ZnFe2GeN4 (space group R-3m), (N_Ge + Ge_N) defect complex, charge: 0
functional: ML-DFT-r2SCAN
swap energy ΔE_swap for two nearby atoms: 6.09 eV

BeZn3Si2O8 (space group Pnnm), (130) surface, from the bulk band edges
functional: ML-DFT-HSE06
ionization energy: 8.46 eV

InGa2Sb3 (space group Cmc2_1), Sb_{Ga} defect
functional: ML-DFT-HSE06
remark: further charges may be stable
charge-state transition level (+/0) referenced to the VBM: 0.56 eV

EuZnSi (space group Pnma), (Eu_Zn + Zn_Eu) defect complex, charge: 0
functional: ML-DFT-r2SCAN
swap energy ΔE_swap for two nearby atoms: 2.77 eV

Li2Sr (space group Fd-3m), (111) surface
functional: ML-DFT-r2SCAN
workfunction: 2.75 eV

PdZn2 (space group I4/mmm)
functional: ML-DFT-r2SCAN
intraband plasma frequency: 7.84 eV

CaFe2Hf4O12 (space group C2)
functional: ML-r2SCAN+U and HSE06
static k value: 20.3

NaTaO3/YxBi1−xGaO3 (x = 0.5) heterojunction, (001) orientation, at the in-plane lattice constant of SrTiO3
functional: an ML model of a dielectric-dependent hybrid + SOC
remark: this method failed a lab check
conduction band offset (Y0.5Bi0.5GaO3 relative to NaTaO3): 0.95 eV

Sr2Cu8Si4As5P7 (space group Pmm2)
functional: ML-DFT-PBEsol
bulk modulus: 87 GPa

GaAs0.125Sb0.875/In0.5Al0.5As0.625Sb0.375 on GaSb(110)
functional: ML-HSE06 + SOC
remark: this method failed a lab check
conduction band offset (In0.5Al0.5As0.625Sb0.375 relative to GaAs0.125Sb0.875): -0.01 eV

Cs2RbAl3Zn3F18 (space group P-1), (01-1) surface, from the bulk band edges
functional: ML-DFT-r2SCAN
ionization energy: 8.30 eV

KCrTeSe (space group F-43m), (111) surface
functional: ML-r2SCAN+rVV10
surface energy per unit area: 0.56 J/m²